Predictions of a model fitted to DFT for real and hypothetical materials (not calculations):

Crystal & Space group & System & Functional & Result \\
\hline
P & Cmce & dilute Bi solute & ML-r2SCAN+rVV10 & solution enthalpy referenced to the pure solute element 1.42 eV \\
Mg$_{2}$SnO$_{4}$(100) & Pnma & - & ML-r2SCAN+U & ionization potential (IP) 6.17 eV \\
Mg$_{2}$NbB$_{5}$(0001) & R$\bar{3}$m & - & ML-DFT (r2SCAN) & work function 4.36 eV \\
Ga (010)/polar orthorhombic hafnia-structured HfO$_{2}$ (100) interface & - & - & ML-r2SCAN+rVV10 with HSE06 band edges & n-type Schottky barrier 1.76 eV \\